Estimated by a model fitted to DFT

Crystal; Method; Remark; Work of separation per unit area [J/m^2]
LiPb (101̄1) on bismuth metasilicate (100); ML-r2SCAN+rVV10; this method failed a lab check: work of separation; 1.74